These calculated values have been blurred a little, so none is exact

Q: What does approximate HSE give for the (Mg_Ga–Ca_Ga) defect complex in β-Ga2O3 (C2/m)?
A: The pair binding energy (E_F = E_v + E_g/2, positive = bound) is -0.52 eV.

Task: estimate the approximate HSE result for F on O's site next to a vacancy of Hf in HfO2 (Pca21) (remark: F_O–v_Hf(+1) can rearrange into a lower defect; the host may rearrange around F_O–v_Hf(+1); F_O–v_Hf can rearrange into a lower defect; v_Hf(0) can rearrange into a lower defect; the host may rearrange around v_Hf(0); v_Hf can rearrange into a lower defect).
Answer: pair binding energy (F_O[+] + V_Hf[0] → (F_O-V_Hf)[+], positive = bound) 0.53 eV

Task: estimate the approximate HSE result for the (V_As–Ga_As) defect complex in ZB GaAs (remark: Ga_As–v_As(-3) can rearrange into a lower defect; Ga_As–v_As can rearrange into a lower defect; v_As can rearrange into a lower defect).
Answer: pair binding energy (Ga_As[2-] + V_As[-] → (Ga_As-V_As)[3-], positive = bound) -0.06 eV

Q: What does approximate HSE give for F on O's site next to interstitial H in ZrSiO4 (I41/amd)?
A: The pair binding energy (F_O[0] + H_i[-] → (F_O-H_i)[-], positive = bound) is 0.89 eV.

Q: What does approximate HSE give for the (V_N–C_N) defect complex in beta-Si3N4?
A: The pair binding energy (neutral pair from neutral constituents, positive = bound) is 1.77 eV.

Task: estimate the approximate HSE result for the (H_i–Zr_Al) defect complex in sapphire (Al2O3).
Answer: pair binding energy (Zr_Al[+] + H_i[-] → (Zr_Al-H_i)[0], positive = bound) 2.21 eV

Q: What does approximate HSE give for the (Cu_Zn–Cl_O) defect complex in wurtzite ZnO?
A: The pair binding energy (n-type limit, E_F = E_c, positive = bound) is 0.8 eV.

Task: estimate the approximate HSE result for La on Hf's site next to a vacancy of O in HfZrO4 (Pc) (an ordered alloy).
Answer: pair binding energy (La_Hf[-] + V_O[2+] → (La_Hf-V_O)[+], positive = bound) 1.27 eV

Task: estimate the approximate HSE result for the (N_O–N_O) defect complex in alpha-SnO.
Answer: pair binding energy (N_O[-] + N_O[-] → (N_O-N_O)[2-], positive = bound) -0.45 eV

Q: What does approximate HSE give for the (V_Si–B_Si) defect complex in diamond cubic Si?
A: The pair binding energy (neutral pair from neutral constituents, positive = bound) is 0.89 eV.

Q: What does approximate HSE give for the (F_i–Si_C) defect complex in 4H-SiC?
A: The pair binding energy (Si_C[+] + F_i[+] + h⁺ → (Si_C-F_i)[3+], positive = bound) is 2.59 eV.

Task: estimate the approximate HSE result for the (O_C–Mg_C) defect complex in diamond (C).
Answer: pair binding energy (Mg_C[0] + O_C[0] → (Mg_C-O_C)[0], positive = bound) 5.93 eV

Task: estimate the approximate HSE result for C on Si's site next to a vacancy of Ge in zinc-blende SiGe (F-43m) (an ordered alloy) (remark: C_Si–v_Ge(0) can rearrange into a lower defect; C_Si(0) can rearrange into a lower defect; v_Ge(0) can rearrange into a lower defect).
Answer: pair binding energy (neutral pair from neutral constituents, positive = bound) -0.32 eV